Estimated by a model fitted to DFT

monoclinic ordered Hf0.5Zr0.5O2 (space group Pc, #7), nearest-neighbor Cd_Zr–Y_Zr pair, an ordered alloy by surrogate HSE06 -> binding energy Eb (positive = bound) for Cd_Zr^2- + Y_Zr^- -> (Cd_Zr–Y_Zr)^3- -0.25 eV
orthorhombic HfO2 (space group Pca21, #29), nearest-neighbor C_O–Cu_Hf pair by surrogate HSE06 -> binding energy Eb (positive = bound) for neutral defects 7.06 eV
orthorhombic Si2N2O (space group Cmc21, #36), nearest-neighbor C_O–Mg_Si pair by surrogate HSE06 -> binding energy Eb (positive = bound) for C_O^0 + Mg_Si^- -> (C_O–Mg_Si)^- 1.1 eV
alpha-Al2O3 (space group R-3c, #167), nearest-neighbor Be_Al–Zn_Al pair by ML-estimated HSE06 -> binding energy Eb (positive = bound) for Be_Al^- + Zn_Al^- -> (Be_Al–Zn_Al)^2- -0.41 eV
monoclinic ZrO2 (space group P21/c, #14), nearest-neighbor Li_Zr–Li_i pair by ML-estimated HSE06 -> binding energy Eb (positive = bound) for neutral defects 5.12 eV
monoclinic Ga2O3, nearest-neighbor Al_Ga–B_Ga pair by surrogate HSE06 -> binding energy Eb (positive = bound) for Al_Ga^0 + B_Ga^0 -> (Al_Ga–B_Ga)^0 0.01 eV
anatase TiO2, nearest-neighbor Re_Ti–Y_Ti pair by ML-estimated HSE06 -> binding energy Eb (positive = bound) for Re_Ti^+ + Y_Ti^- -> (Re_Ti–Y_Ti)^0 0.11 eV
2H-WSe2, nearest-neighbor Cr_i–H_i pair by ML-estimated HSE06 -> binding energy Eb (positive = bound) for Cr_i^+ + H_i^+ -> (Cr_i–H_i)^2+ -0.06 eV
rutile GeO2 (space group P42/mnm, #136), nearest-neighbor Ta_Ge–Li_i pair by ML-estimated HSE06 -> binding energy Eb (positive = bound) for Ta_Ge^+ + Li_i^+ -> (Ta_Ge–Li_i)^2+ -0.29 eV
cubic C (space group Fd-3m, #227), nearest-neighbor B_C–V_C pair by surrogate HSE06 -> binding energy Eb (positive = bound) for B_C^- + V_C^2+ -> (B_C–V_C)^+ 3.79 eV
zinc-blende BAs, nearest-neighbor Te_As–Mn_i pair by estimated HSE06 -> binding energy Eb (positive = bound) for neutral defects 0.23 eV
zinc-blende Si0.5Ge0.5, nearest-neighbor O_Ge–S_Si pair, an ordered alloy by ML-estimated HSE06 -> binding energy Eb (positive = bound) for O_Ge^0 + S_Si^2+ -> (O_Ge–S_Si)^2+ 1.81 eV
cubic BN (space group F-43m, #216), nearest-neighbor Nb_B–W_B pair by surrogate HSE06 -> binding energy Eb (positive = bound) for Nb_B^- + W_B^- -> (Nb_B–W_B)^2- 2.01 eV
cubic Y2O3 (space group Ia-3), Al on Y's site next to Na on Y's site by ML-estimated HSE06 -> binding energy Eb (positive = bound) for neutral defects 1.26 eV
alpha-quartz SiO2, nearest-neighbor Zn_Si–V_O pair by estimated HSE06 -> binding energy Eb (positive = bound) for Zn_Si^2- + V_O^2+ -> (Zn_Si–V_O)^0 5.17 eV
cassiterite (SnO2), nearest-neighbor Sb_Sn–Mn_i pair by estimated HSE06 -> binding energy Eb (positive = bound) for neutral defects 0.07 eV
GaAs, nearest-neighbor Sr_Ga–F_i pair by surrogate HSE06 -> binding energy Eb (positive = bound) for Sr_Ga^- + F_i^+ -> (Sr_Ga–F_i)^0 0.84 eV
ZnO, nearest-neighbor Sn_Zn–C_i pair by estimated HSE06 -> binding energy Eb (positive = bound) for Fermi energy at mid-gap -0.31 eV
diamond cubic Si (space group Fd-3m), Ag on Si's site next to interstitial Cr by surrogate HSE06 -> binding energy Eb (positive = bound) for Ag_Si^2- + Cr_i^+ -> (Ag_Si–Cr_i)^- 1.64 eV
4H-SiC, nearest-neighbor Cd_Si–P_C pair by ML-HSE06 -> binding energy Eb (positive = bound) for Cd_Si^0 + P_C^+ -> (Cd_Si–P_C)^+ 0.34 eV
InGaZnO4 (space group P2/m), Hf on In's site next to La on Ga's site, an ordered alloy by ML-estimated HSE06 -> binding energy Eb (positive = bound) for Fermi energy at mid-gap 0.18 eV
GaN, nearest-neighbor Mn_Ga–Zn_Ga pair by ML-estimated HSE06 -> binding energy Eb (positive = bound) for neutral defects 1.19 eV
AlN, nearest-neighbor As_N–Ge_Al pair by ML-HSE06 -> binding energy Eb (positive = bound) for neutral defects 0.91 eV
hafnon (HfSiO4), nearest-neighbor K_Si–La_Hf pair by ML-HSE06 -> binding energy Eb (positive = bound) for neutral defects 1.76 eV